Estimated by a model fitted to DFT

Formula	Theory	Remark	W_sep [J m⁻²]
P4/nmm ThOTe(001) on Fm-3m SrO(100)	ML-predicted r²SCAN+rVV10	-	0.35
LaGa₂(0001)/hexagonal ZnS(101̄0)	ML-predicted r²SCAN+rVV10	this method failed a lab check: work of separation	1.78
NbAs₂(001)/Lu(0001)	ML-predicted r²SCAN+rVV10	-	4.29
Pb₂ZrTiO₆(100) [perovskite (110)]/BeTe(100)	ML-predicted r²SCAN+rVV10	-	2.03
PdSb₂(110)/Cu(111)	ML-predicted r²SCAN+rVV10	-	2.15
Fm-3m Cu(110) on P-3m1 HfTe2(0001)	ML-predicted r²SCAN+rVV10	-	1.17
Sr(001) on ReB2(10−10) (rhenium diboride structure)	ML-predicted r²SCAN+rVV10	this method has passed no lab check, and failed one on pairs that react	2.35
SnS₂(0001)/RbSmSe₂(0001)	ML-predicted r²SCAN+rVV10	-	0.36
In(110)/K₂PtCl₄(001)	ML-predicted r²SCAN+rVV10	this method failed a lab check: work of separation	0.22
Pm-3m YB6(110) on Pm-3m KZnF3(110)	ML-predicted r²SCAN+rVV10	this method failed a lab check: work of separation	1.46
tetragonal GeO₂(110)/PbS(100)	ML-predicted r²SCAN+rVV10	-	0.49
TiRu(111)/Si(111)	ML-predicted r²SCAN+rVV10	this method failed a lab check: work of separation	4.5
Cu₆Sn₅(100)/Nb₃Si₂(100)	ML-predicted r²SCAN+rVV10	-	2.83
Tb(0001)/Rb₂O(110)	ML-predicted r²SCAN+rVV10	this method failed a lab check: work of separation	1.15
Y₂C₃(110)/AgInS₂(110)	ML-predicted r²SCAN+rVV10	this method failed a lab check: work of separation	2.04
Mn₂Au(110)/Ca₃SnO(110)	ML-predicted r²SCAN+rVV10	this method failed a lab check: work of separation	1.04
I4/mmm Rb2CaH4(001) on Pnnm RuAs2(101)	ML-predicted r²SCAN+rVV10	-	0.58
Pm-3m TmIn3(100) on P63/mmc TaS2(0001)	ML-predicted r²SCAN+rVV10	-	1.69
Nb₅Si₃(101)/Ti₂O(101̄0)	ML-predicted r²SCAN+rVV10	-	4.85
Ru₂Si(010)/LaCuO₃(101̄4)	ML-predicted r²SCAN+rVV10	-	3.27
Pm-3m HoTl(110) on Pm-3m Ba3SnO(110)	ML-predicted r²SCAN+rVV10	-	1.07
Zr(0001)/LiYF₄(112) interface	ML-predicted r²SCAN+rVV10	this method failed a lab check: a work of adhesion's change between two substrates	0.92
SrCaGe(001)/Pr₂O₂S(011̄1)	ML-predicted r²SCAN+rVV10	-	0.7
tetragonal YSi₂(103)/Pt₂Si(112)	ML-predicted r²SCAN+rVV10	-	2.49